Predictions of a model fitted to DFT:

When RbK2PaF8 in Pmm2 is calculated with ML-HSE06, the estimated least direct gap with spin-orbit coupling is 6.3 eV.
When Ca7MnTaW7O32 in P1 (at T = 300 K) is calculated with ML-r²SCAN+U, the median speed (heat carriers) is 2.4 km/s.
We ran ML-r²SCAN+rVV10 on CrGaS3 in Cmc21 and found that its zero point energy is 46 meV/atom.
We ran ML-r²SCAN with spin–orbit coupling on Rb2K2OI2 in I4/mmm and found that its valence spin splitting coefficient α is 0.000 eV Å.